{"compound": "YSi3Ge2", "space_group": "Cmmm", "method": "ML-r2SCAN", "largest principal value of ωp [eV]": 5.54}
{"compound": "lanthanum nickel palladium germanide (La2Ni4PdGe3)", "space_group": "P-4m2", "method": "ML-r2SCAN", "largest principal value of ωp [eV]": 4.45}
{"compound": "Pt-Cu-Zn compound Pt2Cu3Zn5", "space_group": "P-4m2", "method": "ML-r2SCAN", "largest principal value of ωp [eV]": 7.51}
{"compound": "tungsten gallium carbide (W4GaC3)", "space_group": "P63/mmc", "method": "ML-r2SCAN", "largest principal value of ωp [eV]": 5.16}
{"compound": "Zr3Nb8C7", "space_group": "P-3m1", "method": "ML-r2SCAN", "largest principal value of ωp [eV]": 2.94}
{"compound": "PtAg2GeTe4", "space_group": "I-4", "method": "ML-r²SCAN+rVV10", "largest principal value of ωp [eV]": 2.57}
{"compound": "Mo-Ir-Ga compound MoIr3Ga2", "space_group": "P1", "method": "ML-r2SCAN", "largest principal value of ωp [eV]": 4.23}
{"compound": "Sr22Bi3Ir7Pt3Pb7", "space_group": "P21", "method": "ML-r²SCAN+rVV10", "largest principal value of ωp [eV]": 1.28}
{"compound": "Pd-Pt-Sn compound Pd12PtSn3", "space_group": "P4/mmm", "method": "ML-r2SCAN", "largest principal value of ωp [eV]": 2.75}
{"compound": "calcium manganese chromium oxide (Ca2MnCrO6)", "space_group": "P4/mmm", "method": "ML-r²SCAN+U", "largest principal value of ωp [eV]": 2.23}
{"compound": "Fe2Cu3Ag", "space_group": "P-3m1", "method": "ML-r2SCAN", "largest principal value of ωp [eV]": 6.15}
{"compound": "La5CS4", "space_group": "R-3m", "method": "ML-r2SCAN", "largest principal value of ωp [eV]": 4.20}
{"compound": "Y-Mg-Pt compound Y3MgPt2", "space_group": "Pmc21", "method": "ML-r2SCAN", "largest principal value of ωp [eV]": 2.81}
{"compound": "lanthanum scandium sulfide (La3Sc4S8)", "space_group": "C2/m", "method": "ML-r2SCAN", "largest principal value of ωp [eV]": 4.01}
{"compound": "Nb-Cr-Ga compound NbCr4Ga", "space_group": "P-3m1", "method": "ML-r2SCAN", "largest principal value of ωp [eV]": 3.24}
{"compound": "Pd-Cu-Al compound Pd3CuAl4", "space_group": "R3m", "method": "ML-r2SCAN", "largest principal value of ωp [eV]": 7.18}
{"compound": "lanthanum bismuth selenide (La3BiSe2)", "space_group": "Immm", "method": "ML-r²SCAN+rVV10", "largest principal value of ωp [eV]": 4.19}
{"compound": "Hf16B3PtN7", "space_group": "C2/c", "method": "ML-r2SCAN", "largest principal value of ωp [eV]": 2.81}
{"compound": "BaBPRuAu", "space_group": "R-3", "method": "ML-r2SCAN", "largest principal value of ωp [eV]": 3.53}
{"compound": "La-Ag-Au compound LaAg3Au2", "space_group": "P6/mmm", "method": "ML-r2SCAN", "largest principal value of ωp [eV]": 6.73}
{"compound": "LaNiRhAsP", "space_group": "C2/m", "method": "ML-r2SCAN", "largest principal value of ωp [eV]": 3.35}
{"compound": "Ba-Rh-Pt compound Ba6RhPt", "space_group": "Amm2", "method": "ML-r2SCAN", "largest principal value of ωp [eV]": 2.14}
{"compound": "palladium boride (Pd4B3)", "space_group": "Pnma", "method": "ML-r2SCAN", "largest principal value of ωp [eV]": 3.89}
{"compound": "La6AuTh2Se3", "space_group": "C2/m", "method": "ML-r²SCAN+rVV10", "largest principal value of ωp [eV]": 2.36}
{"compound": "OAuGaAl", "space_group": "Pmmm", "method": "ML-r2SCAN", "largest principal value of ωp [eV]": 7.10}
{"compound": "TlV3Se6", "space_group": "P63/mcm", "method": "ML-r²SCAN+rVV10", "largest principal value of ωp [eV]": 1.37}
{"compound": "lanthanum nickel aluminum phosphide (La2Ni4AlP3)", "space_group": "P-4m2", "method": "ML-r2SCAN", "largest principal value of ωp [eV]": 4.12}
{"compound": "holmium nickel germanide (Ho3Ni2Ge4)", "space_group": "C2/m", "method": "ML-r2SCAN", "largest principal value of ωp [eV]": 3.48}
{"compound": "Ba8Ru7F8", "space_group": "Cmcm", "method": "ML-r2SCAN", "largest principal value of ωp [eV]": 2.59}
{"compound": "Al-Pt-In compound AlPtIn5", "space_group": "P4/mmm", "method": "ML-r2SCAN", "largest principal value of ωp [eV]": 7.24}
{"compound": "Ba3Ga6Co7Cu12Rh", "space_group": "I4/mcm", "method": "ML-r2SCAN", "largest principal value of ωp [eV]": 2.76}
{"compound": "Mg8HgIn2", "space_group": "P4/mmm", "method": "ML-r2SCAN", "largest principal value of ωp [eV]": 6.58}